Machine-learning estimates, not calculations

With estimated HSE06, we obtain for a complex of Zr substituting for Al and an extra, interstitial Al atom in wurtzite AlN (P63mc) a reaction energy gain for Zr_Al(0) + Al_i(+1) → Zr_Al–Al_i(+1) of 1.47 eV.
With ML-estimated HSE06, we obtain for the S-on-As substitution and the Cu_i defect on neighbouring sites in In0.5Ga0.5As, with In and Ga in alternate (001) planes (the real alloy is mostly random) a binding energy when E_F lies at the valence band's top of -0.34 eV.